ML-r²SCAN+rVV10 with HSE06 band edges predicts that I-43d Th3Sb4(110) on P-4m2 AlGaAs2(112) [zincblende (110)] has a barrier height for holes going from Th3Sb4 to AlGaAs2 of 0.49 eV.